Estimates, from a fitted model

Columns: ML-estimated band gap [electron volts]; ML-estimated ε_0; ML-estimated atomic volume [Å³]; ML-estimated heat conductivity [W m⁻¹ K⁻¹]
ErInO3 is 3.72 12.1 13.82 9.5
RbBaI3 is 4.90 7.1 47.2 0.59
Te0.9S0.1O2 is 3.62 20.7 14.69 1.54
As3GeO17Y5 is 5.11 11.3 12.64 3.88
MnO5VY is 1.82 13.8 12.83 2.89
RbAu0.9Al0.1I4O12 is 2.61 9.8 16.31 1.02
Bi6IPd3S10 [Pnma] is 0.75 48.3 23.9 0.68
Gd1.6Cu0.4FeCrO6 is 1.85 19.0 11.40 3.52
Eu0.2Zn0.8Se is 2.34 10.9 24.0 1.89
Tl0.4Cs0.6InTe2 is 1.38 13.2 38.0 0.356
Pr3Ir0.97Pt0.03O7 is 0.44 21.3 13.92 2.45
Mn0.01Cd0.99Se is 1.83 9.7 28.1 6.0
Bi2Mo0.04W0.96O6 is 2.79 52 13.72 1.96
Al0.12Ga0.38In0.5Sb0.1P0.9 [F-43m] is 1.72 12.5 23.5 5.8
Al0.9Ga0.1P is 2.48 9.9 20.4 24.5
RhSb3Si3 is 0.80 25.5 21.7 5.5